A machine-learned model estimated all of the following values to approximate the stated functional; they are not calculations or measurements. Some random noise has been added.

The estimated HSE06 prediction for the trap binding energy (last interstitial only, all species neutral, positive if trapped) of an extra N atom between lattice sites trapped by a monovacancy with two Si substituted in its first shell in Ge is 4.1 eV.
In estimated r2SCAN, the interfacial work of separation associated with an overlayer of Pt(111) on Ga-ended Ti2GaC(0001) (211 MAX structure) with an amount of O equivalent to 2/3 ML at the buried interface (remark: not checked against measurements) is 1.97 J/m2.
Density functional theory with estimated HSE06 puts the pairing energy (isolated neutral defects minus neutral pair, positive if bound) for the Mo monovacancy and F at a site normally held by Se side by side in monolayer MoSe2 at 2.0 eV.
Entry for one Zn atom in an interstitial position at the Si(111) face beneath a layer of Ti3Pt5 (remark: an idealized interface): estimated r2SCAN interface segregation energy = -2.3 eV.
Next is Au(111) in contact with Mo-ended MoB2(0001) (rhombohedral MoB2 structure) across an interface containing a sheet density of 1.1e15 Ti atoms per cm² (remark: not checked against measurements), where estimated r2SCAN puts the interfacial work of separation at 4.0 J/m2.
Density functional theory with estimated r2SCAN puts the segregation energy (final minus initial energy as the dopant leaves the semiconductor interior for the best interface site) for a single Mo interstitial where amorphous Ta0.8B0.2O2.3 meets Si3Ge(001) (remark: an idealized interface; a learned potential made the glass) at 0.2 eV.
With estimated r2SCAN, the interface segregation energy (referenced to the dopant inside the semiconductor, negative if the best interface site attracts it) for an extra Cr atom between lattice sites sitting between the Na film and the Ge(110) surface (remark: an idealized interface) is -1.0 eV.
For the 1NN complex of a single W interstitial with one Re atom in place of a host Ga atom in GaP (F-43m) (remark: all defects neutral), the estimated HSE06 pair binding energy is about 1.6 eV.
In the estimated r2SCAN+rVV10 description of Ag(111) on HfSi(111) (FeB structure) with 1.0e15 atoms/cm² of F trapped beneath the film (remark: this method has passed no lab check, and failed one on pairs that react), the relaxed work of adhesion is 0.6 J/m2.
Estimated HSE06 puts the defect binding energy (pair and separate parts all uncharged, positive means bound) for a complex of the Sb-on-O substitution and Cr at an interstitial site at nearest-neighbour separation in crystalline InGaZnO4, with Ga and Zn ordered in rows at 1.8 eV.
Modelling substitutional Bi on the Si site at the Si(111) face beneath a layer of VGe2 (CrSi2 type) (remark: an idealized interface) with estimated r2SCAN, one finds that the dopant segregation energy (best interface site relative to the semiconductor interior, negative if the interface is preferred) is -1.48 eV.
If estimated HSE06 is used for rock-salt MgO with interstitial Cu sitting right next to the Ag-on-Mg substitution, the resulting neutral-pair binding energy (positive when the pair is more stable than its separate neutral parts) is about 5.42 eV.
The short answer is that the estimated HSE06 trap binding energy (last interstitial only, all species neutral, positive if trapped) for an extra Hf atom between lattice sites held at a monovacancy with two Al substituted in its first shell in silicon is 2.5 eV.
The estimated HSE06 value of the pairwise binding energy for a single Co interstitial and the B_i defect on neighbouring sites in SiGe (remark: all defects neutral) is about 1.7 eV.
